RbGaO2 in R-3m
functional: ML-HSE06
estimated band gap: 4.38 eV

CsSiON in P1
functional: ML-HSE06
estimated band gap: 4.43 eV